Machine-learning estimates, not calculations

a hexagonal Nb5N6 (10-10)/ZrSi2-type HfGe2 (010) stack was studied in ML-predicted r2SCAN+rVV10, where its work of separation equals 3.8 J/m².

Within ML-predicted r2SCAN+rVV10, an orthorhombic Ca2Si (001)/monoclinic Nb2O5 (100) stack is found to have a work of separation of 1.3 J/m².

a fcc Cu (110)/tetragonal BaMoO4 (112) stack was studied in ML-predicted r2SCAN+rVV10 (remark: this method failed a lab check: work of separation), where its work of separation equals 0.8 J/m².

a hexagonal Ti3Se4 (10-10)/bcc Li (110) stack was studied in ML-predicted r2SCAN+rVV10, where its work of separation equals 1.6 J/m².

a hexagonal MoS2 (0001)/cubic Ar (111) stack was studied in ML-predicted r2SCAN+rVV10, where its work of separation equals 0.1 J/m².

Within ML-predicted r2SCAN+rVV10, a hexagonal NbSi2 (0001)/rhombohedral Ba3As2O8 (0001) stack (remark: this method failed a lab check: work of separation) is found to have a work of separation of 0.6 J/m².

Within ML-predicted r2SCAN+rVV10, F-43m TiCoSb(110) on F-43m ScNiSb(100) is found to have a work of separation of 2.1 J/m².

an orthorhombic FeAl6 (001)/rhombohedral MoS2 (0001) stack was studied in ML-predicted r2SCAN+rVV10 (remark: this method failed a lab check: work of separation), where its work of separation equals 0.7 J/m².

a Ruddlesden-Popper Ba2ZrS4 (001)/tetragonal Rb2CaH4 (001) stack was studied in ML-predicted r2SCAN+rVV10, where its work of separation equals 0.3 J/m².

Fm-3m Ag(110) on P4/mmm TiAlN2(001) [rock salt (100)] was studied in ML-predicted r2SCAN+rVV10, where its work of separation equals 1.7 J/m².

Within ML-predicted r2SCAN+rVV10, Ag (111)/BeO (10−10) (wurtzite type) (remark: this method failed a lab check: a work of adhesion's change between two substrates) is found to have a work of separation of 0.6 J/m².

Within ML-predicted r2SCAN+rVV10, Pm-3m YMg(110) on Pnma CoB(210) is found to have a work of separation of 3.4 J/m².